crystal; method; density [g/cm³]
non-crystalline La0.7Si0.16Al0.14Ox; an ML model of a learned potential; 5.34